# A fitted model's guesses (not calculations)

ML-r2SCAN+rVV10 shifted to the HSE06 gap predicts that monoclinic Cs₂SnSe₂S (C2/m) has an ideal solar cell efficiency for a 0.5 μm thick absorber with direct absorption only of 2.2 %. ML-r2SCAN+rVV10 shifted to the HSE06 gap predicts that LiGeBr3 (R3c) has an ideal solar cell efficiency for a 0.5 μm thick absorber with direct absorption only of 0.6 %. ML-r2SCAN+U shifted to the HSE06 gap gives Ni3TeO6 (R3) an ideal solar cell efficiency for a 0.5 μm thick absorber with direct absorption only of 0.3 %. ML-r2SCAN+rVV10 shifted to the HSE06 gap predicts that triclinic C₁₇H₁₁Cl₂CuN₃ (P1̄) has an ideal solar cell efficiency for a 0.5 μm thick absorber with direct absorption only of 3.7 %.